Estimates, from a fitted model

Columns: ML-estimated enthalpy of formation ΔH_f [eV per atom]; ML-estimated incompressibility [GPa]; ML-estimated Debye temperature [kelvins]; ML-estimated thermal expansion coefficient [×10⁻⁶ K⁻¹]; ML-estimated volume per atom [Å³]
Sc3AsN | -1.52 123 470 10.6 16.37
HNO3 | -0.43 13.5 280 38.2 10.73
intermetallic LaMn4 | -0.07 70 270 15.5 17.95
Zn2InSF5 | -2.32 75 310 14.5 14.11
ScBr3 | -1.99 15.5 170 23.6 30.5
gadolinium antimonide (Gd2Sb) | -1.02 59 210 13.0 28.7
terbium yttrium hydride (Tb0.04Y0.96H1.92) | -0.78 82 480 14.0 11.98
hafnium oxide (Hf2O) (P-31m) | -1.95 188 360 8.2 15.24
copper diiodide | -0.23 17.6 130 23.0 32.1
intermetallic Y9AlFe3Ni3 | -0.26 70 260 12.8 22.3
magnesium silicide (MgSi2) | -0.03 63 460 10.0 20.1
intermetallic RbCu | 0.15 9.6 120 39.6 37.5
Ba2O7Ta2 | -3.31 106 350 10.7 14.54
GaOF | -2.61 128 530 8.1 10.78
Rb3B3Br12GaI3 | -1.04 8.8 110 36.9 35.0
Cs2RbLiErI7 | -1.68 12.1 110 39.0 43.8
BaV2In4CuO13 | -2.14 106 370 6.6 13.48
W2Cl3 | -0.76 24.2 150 22.9 23.2
dipotassium tetrasulfide | -0.80 16.0 210 33.3 27.5
Cu8Ge4Te9 | -0.13 48.1 210 12.2 23.9
cesium potassium lanthanum chloride (Cs2KLaCl6) | -2.47 16.5 160 29.5 37.0
Pr6Si8Pb2O27 | -3.22 103 410 8.2 13.62
Dy4As2S3O20 | -2.51 106 410 8.2 12.78
rubidium rhenium hydride (Rb3ReH7) | -0.25 15.6 190 33.1 17.19